Surrogate-model predictions

1. Pm-3m HoTl(110) on R-3m NaTmS2(10-14): ML-estimated r2SCAN+rVV10 (remark: this method failed a lab check: work of separation) work of separation per unit area 1.31 J/m²
2. orthorhombic Ag3PS4 (010)/cubic AlP (111)B junction: ML-estimated r2SCAN+rVV10 work of separation per unit area 0.53 J/m²
3. tetragonal ZrAl3 (001)/rutile IrO2 (110) junction: ML-estimated r2SCAN+rVV10 work of separation per unit area 4.17 J/m²
4. cubic MgAu (111)/cubic Ba3SnO (100) junction: ML-estimated r2SCAN+rVV10 work of separation per unit area 1.61 J/m²
5. cubic V3Si (110)/rutile IrO2 (110) junction: ML-estimated r2SCAN+rVV10 work of separation per unit area 5.32 J/m²
6. bcc Li (100)/tetragonal ZrO2 (001) junction: ML-estimated r2SCAN+rVV10 (remark: this method failed a lab check: work of separation) work of separation per unit area 1.39 J/m²
7. tetragonal PaAs2 (001)/tetragonal WB (112) junction: ML-estimated r2SCAN+rVV10 work of separation per unit area 2.23 J/m²
8. trigonal Er2O2Se (0001)/rhombohedral CaCO3 (0001) junction: ML-estimated r2SCAN+rVV10 work of separation per unit area 0.79 J/m²